# Approximate values from a learned model

| Compound | Space group | Case | Method | Remark | Result |
|---|---|---|---|---|---|
| RbPbAsO4 | P-1 | (301) surface, from the bulk band edges | ML-r²SCAN | - | ionization potential 5.94 eV |
| Li2Mg4CdSe6 | I-4 | - | ML-HSEsol | - | predicted band gap 3.42 eV |
| BiK2NbO9Ti2 | Pmm2 | - | ML-r²SCAN | - | bulk modulus 96 GPa |
| Ni21Sc2Sn6(211) | Fm-3m | - | ML-RPBE | - | adsorption energy of OH by RPBE -0.91 eV |
| Sc2SiSb | C2/m | - | ML-r²SCAN | - | energy of formation -0.88 eV per atom |
| amorphous SiO2–HfO2 dielectric stack whose In–Yb–O interlayer contains 10.9×10¹⁴ cations per square centimetre (50% In and 50% Yb) | - | - | ML-r²SCAN | a learned potential made the glass; this method failed a lab check; the HfO2 is largely crystalline | threshold shift -0.173 V |
| As3BaPd3 | I4/mmm | - | ML-r²SCAN | - | bulk modulus 72 GPa |
| La2O2Se | P-3m1 | substitutional magnesium impurity at the lanthanum site | ML-r²SCAN with HSE06 band edges | further charges may be stable | transition level above valence band (0/-1) 0.36 eV |
| ordered Ga0.2Al0.8Sb | Imm2 | substitutional vanadium impurity at the gallium site, in the growth that favours it most | ML-r²SCAN+rVV10 with HSE06 band edges | further charges may be stable | formation energy with Fermi level in mid gap 1.30 eV |
| CaSi2/AlP(001) Schottky contact | - | - | ML-r²SCAN with HSE06 band edges | this method failed a lab check | electron barrier 0.46 eV |
| Ba3Ge2Se2 | Amm2 | - | ML-HSE | - | electronic permittivity 6.59 |
| indium in copper at 900 K | - | - | ML-r²SCAN | - | free energy of segregation to grain boundaries -0.54 eV |
| Ag2B2RuSc(100) | Cmmm | - | ML-RPBE | - | adsorption energy of H by RPBE -0.16 eV |
| amorphous germanium-arsenic-selenium-sulfur (16 at.% Ge, 14 at.% As, 52 at.% Se and 18 at.% S) | - | - | an ML model of a learned potential | - | density 3.66 g/cm³ |
| AsAuCaSr(101) | P4/nmm | - | ML-r²SCAN | - | ionization potential 3.30 eV |
| PbSi23 | P3m1 | substitutional phosphorus impurity at the silicon site | ML-HSE | further charges may be stable | transition level above valence band (+1/0) 0.88 eV |
| Mo3NNi2(100) | P4_132 | - | ML-r²SCAN | - | surface energy 2.97 J/m² |
| CaN2Ni2(100) | I4/mcm | - | ML-r²SCAN | - | work function 3.76 eV |
| C10H12I10Se8 | P-1 | (010) surface, from the bulk band edges | ML-HSE | - | ionization potential 5.51 eV |
| interface of Al0.125In0.875As with AlAs, (110) orientation, at the in-plane lattice constant of In0.555Ga0.445As | - | - | ML-HSE06 with spin–orbit coupling | this method failed a lab check | electron barrier from the first layer into the second 0.67 eV |
| P-3m1 Ag2F(10-10) on C2/c Lu2SiO5(10-1) | - | - | ML-r²SCAN+rVV10 with HSE06 band edges | this method failed a lab check | electron barrier 3.65 eV |
| CuS2/GaN(10-10) Schottky contact | - | - | ML-r²SCAN with HSE06 band edges | this method failed a lab check | electron barrier 1.12 eV |
| MoO12Sm6(0001) | R-3 | - | ML-r²SCAN | - | surface energy 0.77 J/m² |
| PdSbSc | P2/m | - | ML-r²SCAN | - | bulk modulus 103 GPa |